Values estimated by a neural network for materials that may not exist (not calculations)

ML-r2SCAN, without spin-orbit coupling, over all directions run on RbBSe₃ in P2₁/c finished: mean electron mass = 1.7 electron masses